Rough figures, taken from calculations and perturbed at random

At the approximate DFT-HSE06 level, the Sc_Hf-N_O complex in hafnium oxide in Pca2_1 shows a binding energy of the complex (N_O²⁺ + Sc_Hf⁻ ⇌ (N_O–Sc_Hf)⁺, positive if bound) of 0.64 eV.
At the approximate DFT-HSE06 level, Ga on Al's site next to a vacancy of Al in alpha-Al2O3 in R-3c (remark: Ga_Al–v_Al can rearrange into a lower defect) shows a (0/-) acceptor level above the valence band of 1.55 eV.
According to approximate DFT-HSE06, the C_i-C_i complex in diamond cubic silicon in Fd-3m has a (0/-) acceptor level above the valence band of 0.95 eV.
According to approximate DFT-HSE06, the Be_Si-Be_Si complex in 4H-silicon carbide (remark: Be_Si–Be_Si(0) may not be converged; Be_Si–Be_Si can rearrange into a lower defect) has a binding energy of the complex (neutral pair from neutral constituents, positive if bound) of 0.28 eV.
According to approximate DFT-r2SCAN, Pd migration by the interstitial mechanism in HfZrO4 in Pc (ordered ferroelectric, charge +2) has an Em along [1 0 0] of 1.92 eV.
At the approximate DFT-HSE06 level, the F_i-Mg_In complex in c-indium oxide (remark: Mg_In–F_i(0) can rearrange into a lower defect; Mg_In–F_i can rearrange into a lower defect; F_i can rearrange into a lower defect) shows a binding energy of the complex (neutral pair from neutral constituents, positive if bound) of 0.18 eV.
At the approximate DFT-HSE06 level, the Sn_Ga-Al_Ga complex in α-gallium nitride shows a binding energy of the complex (Al_Ga⁰ + Sn_Ga⁺ ⇌ (Al_Ga–Sn_Ga)⁺, positive if bound) of 0.14 eV.